Compound & Symmetry & Functional & Result \\
\hline
Na2Sc2Al4Se3S5 & R32 & ML-HSE06 & high-frequency dielectric constant 5.4 \\
W$_{3}$PbCs$_{2}$O$_{12}$ & #166 & ML-r2SCAN & high-frequency dielectric constant ε$_{∞}$ (r2SCAN) 5.0 \\
C$_{8}$H$_{17}$N$_{5}$O$_{2}$ & #2 & ML-r2SCAN & high-frequency dielectric constant ε$_{∞}$ (r2SCAN) 2.6 \\
Sn$_{2}$Sc$_{2}$BaS$_{5}$O$_{3}$ & #119 & ML-r2SCAN & high-frequency dielectric constant 5.9 \\
CoAl$_{3}$La$_{3}$Ba$_{7}$Se$_{9}$S$_{7}$ & #146 & ML-r2SCAN and r2SCAN+rVV10 & high-frequency dielectric constant 5.5 \\
CuAlS$_{2}$O$_{8}$ & #12 & ML-HSE06 & high-frequency dielectric constant 2.5 \\
NbCuLi$_{2}$Se$_{4}$ & #70 & ML-HSE06 & high-frequency dielectric constant 5.4 \\
SnCu$_{2}$Tl$_{2}$S$_{4}$ & #9 & ML-r2SCAN and r2SCAN+rVV10 & high-frequency dielectric constant 10 \\
CsO$_{3}$ & #29 & ML-HSE06 & high-frequency dielectric constant 2.4 \\
RuGeGaO5 & Cc & ML-r2SCAN & high-frequency dielectric constant ε$_{∞}$ (r2SCAN) 6.4 \\
BiSbS$_{3}$ & #62 & ML-r2SCAN and r2SCAN+rVV10 & high-frequency dielectric constant 11 \\
ZnEr$_{2}$S$_{4}$ & #227 & ML-HSE06 & high-frequency dielectric constant 5.5 \\
Ga$_{2}$BeO$_{4}$ & #11 & ML-r2SCAN and HSE06 & high-frequency dielectric constant 3.4 \\
IrTiBa$_{3}$O$_{7}$ & #4 & ML-r2SCANh & high-frequency dielectric constant 5.1 \\
AlZnAgO$_{3}$ & #8 & ML-r2SCAN & high-frequency dielectric constant 4.1 \\
LiHSeO$_{3}$ & #19 & ML-HSE06 & high-frequency dielectric constant 2.6 \\
ZnBaP$_{14}$ & #62 & ML-r2SCAN and r2SCAN+rVV10 & high-frequency dielectric constant 9 \\
FeBiO$_{3}$ & #161 & ML-HSE06, on the structure from r2SCAN+U & high-frequency dielectric constant 6.3 \\
Ti$_{8}$Gd$_{2}$O$_{19}$ & #115 & ML-r2SCAN & high-frequency dielectric constant ε$_{∞}$ (r2SCAN) 5.2 \\
BeLa$_{2}$O$_{4}$ & #15 & ML-HSE06 & high-frequency dielectric constant 4.0 \\
MnBiF$_{6}$ & #14 & ML-HSE06 & high-frequency dielectric constant 2.7 \\
Al3AsSe3 & R3m & ML-r2SCAN & high-frequency dielectric constant ε$_{∞}$ (r2SCAN) 6.4 \\
Zn$_{3}$P$_{2}$O$_{8}$ & #6 & ML-HSE06 & high-frequency dielectric constant 2.7 \\
SrRb$_{2}$SiC$_{2}$Se$_{3}$S$_{4}$ & #160 & ML-HSE06 & high-frequency dielectric constant 3.7 \\